Throughout this document, values are a machine-learned model's estimates of what the named functional would produce, not calculations or measurements. Some random noise has been added.

Note that the ML-r2SCAN solute segregation energy (energy with the dopant at its preferred interface site less that with it in the semiconductor) for an extra Ru atom between lattice sites at an interface site in the VRh/Ge(100) stack (remark: an idealized interface) is -1.7 eV.
The ML-r2SCAN prediction for the segregation energy per atom (most stable interface position minus a position inside the semiconductor) of B occupying one Si site at the interface of Ba on Si(100) (remark: an idealized interface) is -0.69 eV.
Question: For interstitial S at the interface between a-La0.8Si0.2O1.6 and Si(100) (remark: an idealized interface; a learned potential made the glass), what is the segregation energy per atom (most stable interface position minus a position inside the semiconductor) in ML-r2SCAN? Answer: about -3.37 eV.
The predicted segregation energy (minimum dopant energy over interface sites minus its energy within the semiconductor) for an extra Nb atom between lattice sites placed at the ScGe-on-SiGe(100) interface (remark: an idealized interface), using ML-r2SCAN, is -1.2 eV.
Based on ML-r2SCAN, the segregation energy per atom (most stable interface position minus a position inside the semiconductor) for a single Li interstitial in the interfacial region of Gd3Si5 (AlB2 type with ordered vacancies)/Ge(110) (remark: an idealized interface) is estimated at about -0.6 eV.
Going by ML-r2SCAN, the interfacial segregation energy (energy at the preferred interface site, taking the semiconductor interior as zero) for the Li interstitial at the YGe/Si(110) interface (remark: an idealized interface) should be -0.4 eV.
With ML-r2SCAN, the interfacial segregation energy (energy at the preferred interface site, taking the semiconductor interior as zero) for a single S atom replacing Si at the plane of contact between Rh2Si and SiGe(100) (remark: an idealized interface) is -2.42 eV.
Result for Al on the Si sublattice sitting between the Au2Ga film and the Si(110) surface (remark: an idealized interface), ML-r2SCAN level, best-site segregation energy (interface minus semiconductor interior): -1.0 eV.
Property: segregation energy (final minus initial energy as the dopant leaves the semiconductor interior for the best interface site); system: a single Cu interstitial at the boundary between Si(100) and a film of Eu (remark: an idealized interface); ML-r2SCAN value: -3.5 eV.
The ML-r2SCAN number for the interface segregation energy (lowest-energy interface site minus semiconductor bulk site) of one Ru atom in an interstitial position at the interface between NiP and Si(110) (remark: an idealized interface) is -1.73 eV.
